1. F-43m ZnS(110) on P4mm PbTiO3(210): ML-r2SCAN+rVV10 with HSE06 band edges barrier height for holes going from the film to the substrate 0.29 eV